Values estimated by a neural network for possibly hypothetical materials

When LaLu2Se3 (P-3m1, #164) is calculated with ML-r²SCAN+D4, the K_0 is 85 GPa.
When La3Hf4PoSb3AsS3 (P3m1, #156) is calculated with ML-r²SCAN+rVV10, the K_0 is 85 GPa.